VPt₂Zn (P4/mmm, no. 123), Va_V× center, vanadium chemical potential at its upper limit; ML-r²SCAN; formation energy E_f: 2.25 eV
Rb₂TiSe₂S (P1̄, no. 2), v_Se× center, selenium chemical potential at its upper limit; ML-r²SCAN+rVV10; formation energy E_f: 3.55 eV
RbNaCuP (P1̄, no. 2), v_P× center, phosphorus chemical potential at its upper limit; ML-r²SCAN; formation energy E_f: 3.25 eV
CoIn2HfO6 (Ibca), neutral O vacancy, O-rich; ML-r²SCAN+U; formation energy E_f: 4.54 eV
NbCo₃ (P6₃cm, no. 185), v_Co× center, cobalt chemical potential at its upper limit; ML-r²SCAN; formation energy E_f: 1.62 eV
WLa₂ (I4/mmm, no. 139), v_W× center, tungsten chemical potential at its upper limit; ML-r²SCAN; formation energy E_f: 1.04 eV
CaTiN₂ (I4₁/amd, no. 141), v_Ca× center, calcium chemical potential at its upper limit; ML-r²SCAN; formation energy E_f: 4.53 eV
ScOF (P4/nmm), neutral Sc vacancy, Sc-rich; ML-r²SCAN; formation energy E_f: 13.41 eV